Machine-learning estimates, not calculations

{"formula": "I4/mmm TiAl3(001) on Fm-3m Co2MnSi(110)", "xc": "ML-r2SCAN+rVV10", "work of separation [J m-2]": 4.06}
{"formula": "Mo3Ga (100)/silica (100) [I-42d]", "xc": "ML-r2SCAN+rVV10", "remark": "this method failed a lab check: work of separation", "work of separation [J m-2]": 2.35}
{"formula": "nickel (001)/rock salt-type strontium oxide (110)", "xc": "ML-r2SCAN+rVV10", "remark": "this method failed a lab check: a work of adhesion's change between two substrates", "work of separation [J m-2]": 1.75}
{"formula": "Ce(111) on MgO(110) (rock salt structure)", "xc": "ML-r2SCAN+rVV10", "remark": "this method failed a lab check: a work of adhesion's change between two substrates", "work of separation [J m-2]": 2.26}
{"formula": "Sc5Ge3 (10-10)/scandium trialuminide (100)", "xc": "ML-r2SCAN+rVV10", "work of separation [J m-2]": 2.48}
{"formula": "nickel subsulfide (10-11)/scandium antimonide (100)", "xc": "ML-r2SCAN+rVV10", "work of separation [J m-2]": 1.66}
{"formula": "beryllium telluride (110)/calcium fluoride (110)", "xc": "ML-r2SCAN+rVV10", "work of separation [J m-2]": 1.04}
{"formula": "YMg (110)/NbRh3 (111)", "xc": "ML-r2SCAN+rVV10", "work of separation [J m-2]": 3.63}
{"formula": "P63/mmc Tl(10-10) on Pm-3m YPd3(100)", "xc": "ML-r2SCAN+rVV10", "work of separation [J m-2]": 2.38}
{"formula": "SrHg (110)/YPt3 (100)", "xc": "ML-r2SCAN+rVV10", "work of separation [J m-2]": 3.1}
{"formula": "Nb3B2 (100)/BaAgP (10-10)", "xc": "ML-r2SCAN+rVV10", "remark": "this method failed a lab check: work of separation", "work of separation [J m-2]": 2.07}
{"formula": "Ta4N5 (001)/lutetium titanate (100)", "xc": "ML-r2SCAN+rVV10", "remark": "this method failed a lab check: work of separation", "work of separation [J m-2]": 1.95}
{"formula": "tetragonal yttrium disilicide (001)/calcium iodide (0001)", "xc": "ML-r2SCAN+rVV10", "remark": "this method failed a lab check: work of separation", "work of separation [J m-2]": 0.27}
{"formula": "sodium (100)/palladium diantimonide (100)", "xc": "ML-r2SCAN+rVV10", "work of separation [J m-2]": 1.23}
{"formula": "Ir3Ge7 (110)/technetium (0001)", "xc": "ML-r2SCAN+rVV10", "work of separation [J m-2]": 3.5}
{"formula": "PtIn2 (111)/Co2MnSi (110)", "xc": "ML-r2SCAN+rVV10", "work of separation [J m-2]": 2.23}
{"formula": "barium (110)/orthorhombic perovskite-type lanthanum gallate (120)", "xc": "ML-r2SCAN+rVV10", "remark": "this method failed a lab check: a work of adhesion's change between two substrates", "work of separation [J m-2]": 1.59}
{"formula": "iridium (110)/zirconium diboride (10-11)", "xc": "ML-r2SCAN+rVV10", "work of separation [J m-2]": 5.06}
{"formula": "CaAg (001)/tantalum nitride (10-10) [P-62m]", "xc": "ML-r2SCAN+rVV10", "work of separation [J m-2]": 2.65}
{"formula": "ZrIr3 (111)/PdCoO2 (0001)", "xc": "ML-r2SCAN+rVV10", "work of separation [J m-2]": 5.43}
{"formula": "SrPd2 (111)/strontium fluoride (111)", "xc": "ML-r2SCAN+rVV10", "remark": "this method failed a lab check: work of separation", "work of separation [J m-2]": 0.52}
{"formula": "titanium trialuminide (112)/LiGa (111)", "xc": "ML-r2SCAN+rVV10", "work of separation [J m-2]": 1.32}
{"formula": "tungsten diboride (0001)/niobium-germanium (100)", "xc": "ML-r2SCAN+rVV10", "work of separation [J m-2]": 4.87}
{"formula": "bismuth iridate (111)/tantalum diantimonide (10-1)", "xc": "ML-r2SCAN+rVV10", "work of separation [J m-2]": 1.44}
{"formula": "P63/mmc Zr3Al3C5(0001) on Pm-3m NdB6(111)", "xc": "ML-r2SCAN+rVV10", "work of separation [J m-2]": 2.16}
{"formula": "rhodium (110)/manganese(II) fluoride (100)", "xc": "ML-r2SCAN+rVV10", "remark": "this method failed a lab check: work of separation", "work of separation [J m-2]": 0.85}
{"formula": "P-3m1 ZrTe2(0001) on Cmcm YGe(001)", "xc": "ML-r2SCAN+rVV10", "work of separation [J m-2]": 0.86}
{"formula": "aluminum (110)/zinc silicon arsenide (101)", "xc": "ML-r2SCAN+rVV10", "remark": "this method failed a lab check: work of separation", "work of separation [J m-2]": 0.88}
{"formula": "AgLaOS (001)/tetragonal germanium dioxide (100)", "xc": "ML-r2SCAN+rVV10", "work of separation [J m-2]": 0.59}
{"formula": "Pm-3m NbIr3(110) on Fd-3m LuIr2(110)", "xc": "ML-r2SCAN+rVV10", "work of separation [J m-2]": 5.75}
{"formula": "P6/mmm YbSi2(11-20) on Fm-3m Li2S(111)", "xc": "ML-r2SCAN+rVV10", "remark": "this method failed a lab check: work of separation", "work of separation [J m-2]": 0.87}
{"formula": "sodium (110)/MnP-type nickel germanide (011)", "xc": "ML-r2SCAN+rVV10", "remark": "this method has passed no lab check, and failed one on pairs that react", "work of separation [J m-2]": 1.47}